Neural-network predictions for materials that may not exist

When Nb$_{5}$Te$_{4}$(100) [I4/m] covered by Ta$_{2}$Ni(211) [I4/mcm] is calculated with ML-r2SCAN+rVV10, the ΔΦ (film relative to the substrate) is 0.30 eV.
When V$_{3}$FeNi$_{4}$ (Pmm2, No. 25) is calculated with ML-DFT (r2SCAN), the reflectivity at 650 nm is 59.8 %.